# ML estimates for possibly hypothetical materials (not first-principles results)

With ML-r2SCAN+rVV10, we obtain for the dinickel silicide (100)/bismuth(0001) interface (remark: this method failed a lab check) a contact angle θ of 0 degrees.

With ML-DFT (r2SCAN), we obtain for trigonal CaYInTe$_{3}$ (P3m1) a constant-volume specific heat (Cv, 298 K) of 0.234 J/(g K).

Calculations on monoclinic Rb$_{3}$NaW$_{2}$O$_{8}$ (C2/c) with ML-r2SCAN + SOC yield a magnitude of the conduction-band spin splitting of 0.0 meV.

Calculations on tetragonal Ba$_{2}$CaAu$_{4}$Zn$_{3}$ (P$\bar{4}$m2) with ML-DFT (r2SCAN) yield an imaginary part of the interband dielectric function at 1 eV of 34.0.

With ML-DFT (r2SCAN), we obtain for Y3Mg2Zr3N2 (P-3m1) an electronic DOS g(E$_{F}$) of 0.541 per eV per atom.

With ML-DFT (r2SCAN), we obtain for trigonal HfTiZn$_{3}$ (P$\bar{3}$1m) a F$_{vib}$(50 K) of 28.2 meV atom⁻¹.

With ML-r2SCAN+rVV10 shifted to the HSE06 gap, we obtain for trigonal BaCa$_{2}$P$_{2}$ (P$\bar{3}$m1) an estimated onset–gap separation (E$_{onset}$ − E$_{gap}$) of 0.234 eV.

With ML-DFT (r2SCAN), we obtain for SrTiTeO6 (P312) a largest longitudinal piezoelectric charge coefficient of 1.1 pC/N.

With ML-DFT (r2SCAN), we obtain for cubic sodium magnesium hydride a longitudinal elastic wave velocity (v$_{l}$) of 7.73 km/s.

With ML-r2SCAN+rVV10, we obtain for sodium chloride (110) on top of rhombohedral lanthanum aluminate (10$\bar{1}$4) an interface dipole of -0.92 eV.

With ML-r2SCAN+rVV10, we obtain for trigonal Cr$_{2}$MoSe$_{5}$ (P312) an unsigned degree of spin polarisation at E$_{F}$ of 80.5 %.

With ML-r2SCAN+rVV10 with HSE06 band edges, we obtain for a bismuth oxyfluoride (001)/potassium phosphide (0001) heterostructure a conduction band offset ΔE$_{c}$ (positive if lower in K$_{3}$P) of -0.35 eV.

With ML-DFT (r2SCAN), we obtain for TaV2Cu2 (I4/mmm) a L* value of 80.3.

With ML-r2SCAN + SOC, we obtain for triclinic Ge$_{22}$H$_{18}$N$_{4}$O$_{2}$ (P$\bar{1}$) a SOC-induced valence-band spin splitting of 0.00 meV.

With ML-r2SCAN+rVV10, we obtain for P213 CoSi(110) on P42/mnm MoO2(100) a contact potential difference V$_{CPD}$ of -1.13 eV.

With ML-r2SCAN+rVV10, we obtain for tetragonal Ba$_{2}$NiTiO$_{5}$ (P4/mmm) a mean atomic volume of 13.6 Å^3/atom.

Calculations on AgMn3InS5 (P1) with ML-DFT (r2SCAN) yield a bulk/shear modulus ratio of 3.75.

With ML-DFT (r2SCAN), we obtain for cubic Y$_{2}$Ir (Fd$\bar{3}$m) an ε$_{1}$ at 633 nm of 5.2.

Calculations on hexagonal BaCa(CO$_{3}$)F$_{2}$ (P6$_{3}$/m) with ML-DFT (r2SCAN) yield a bulk modulus −V(∂P/∂V) of 64 GPa.

Calculations on trigonal Y$_{2}$ZrP$_{3}$ (P$\bar{3}$m1) with ML-DFT (r2SCAN) yield a C$_{11}$ of 199 GPa.

With ML-r2SCAN+rVV10 shifted to the HSE06 gap, we obtain for Sr4Bi2ScAlO12 (P-1) an Abbe value of 16.9.

With ML-r2SCAN+rVV10 and r2SCAN, we obtain for tetragonal F$_{2}$GeS (I$\bar{4}$2d) a largest shear piezoelectric strain coefficient of 24.2 pC/N.

With ML-r2SCAN+rVV10, we obtain for hexagonal Co$_{3}$Sn$_{19}$Sb$_{6}$P (P$\bar{6}$2m) an energy of the lowest non-ferromagnetic order relative to the ferromagnetic state of -2 meV per magnetic atom.

With ML-r2SCAN+U, we obtain for the (201) surface of Ca2MgO4 (Pbam) an estimated band gap at the surface of 1.87 eV.